Neural-network predictions

When Ba2Ni2Ga (P-3m1) is calculated with ML-r2SCAN+rVV10, the hydrostatic bulk modulus is 24 GPa.

When CaY2Mn3O9 (P4mm) is calculated with ML-r2SCAN+U, the hydrostatic bulk modulus is 177 GPa.

We ran ML-r2SCAN on K2Mn6O7 (P42/mnm) and found that its hydrostatic bulk modulus is 82 GPa.

We ran ML-r2SCAN on RaLa2BeO5 (P21/c) and found that its hydrostatic bulk modulus is 115 GPa.